Properties predicted by machine learning:

We ran ML-DFT-r2SCAN on In₃Co₂MnGe₂ (R3̄m, no. 166) and found that its largest atom-resolved magnetic moment is 3.59 μB.
When Ti5Mn2Cd2Ga8Pt7 (P4/mmm) is calculated with ML-DFT-PBEsol, the largest atom-resolved magnetic moment is 2.60 μB.
We ran ML-optB86b-vdW on Co2Mn3 (I4/mmm) and found that its largest atom-resolved magnetic moment is 2.46 μB.
When V5O2S6 (Pnnm) is calculated with ML-DFT-r2SCAN, the largest atom-resolved magnetic moment is 1.75 μB.
We ran ML-DFT-r2SCAN on FeCo3Ni4Ge4 (P-3m1) and found that its largest atom-resolved magnetic moment is 2.99 μB.
We ran ML-r2SCAN+U on MnAgO₃ (P1̄, no. 2) and found that its largest atom-resolved magnetic moment is 2.51 μB.
We ran ML-DFT-r2SCAN on BiGdTe₃ (R3m, no. 160) and found that its largest atom-resolved magnetic moment is 7.1 μB.
When PdRuGe (P4mm, no. 99) is calculated with ML-DFT-r2SCAN, the largest atom-resolved magnetic moment is 0.58 μB.
We ran ML-DFT-r2SCAN on Pt₈Cr (I4/mmm, no. 139) and found that its largest atom-resolved magnetic moment is 2.85 μB.
We ran ML-DFT-r2SCAN on Ce₂SrO₄ (Cmcm, no. 63) and found that its largest atom-resolved magnetic moment is 0.79 μB.
We ran ML-r2SCAN+U on FeCa₂Li₄GeO₈ (P4̄2m, no. 111) and found that its largest atom-resolved magnetic moment is 3.07 μB.
We ran ML-DFT-r2SCAN on Fe₂Lu₅BrC₅ (P4/mmm, no. 123) and found that its largest atom-resolved magnetic moment is 1.88 μB.